# Surrogate-model predictions (not simulated directly)

Within ML-r2SCAN+rVV10, monoclinic Y2ICl2 in No. 12 is found to have a ΔE(VB1–VB2) of 0.161 eV.